Estimated by a model fitted to DFT

When iron at the gallium position next to potassium at an interstitial site in wurtzite GaN in P63mc is calculated with ML-HSE06 (remark: shallow levels aren't counted), the (+/0) CTL above the VBM is 2.07 eV.
We ran estimated HSE06 on yttrium at the zirconium position next to lithium at an interstitial site in monoclinic ZrO2 in P21/c (remark: shallow levels aren't counted) and found that its (+/0) CTL above the VBM is 0.34 eV.
We ran ML-predicted HSE06 on aluminum at the hafnium position next to rhenium at the hafnium position in polar orthorhombic HfO2 in Pca21 (remark: shallow levels aren't counted) and found that its (4−/5−) CTL above the VBM is 5.61 eV.
When Si on N's site next to W on B's site in h-BN in P63/mmc is calculated with ML-HSE06 (remark: shallow levels aren't counted), the (3+/2+) CTL above the VBM is 0.48 eV.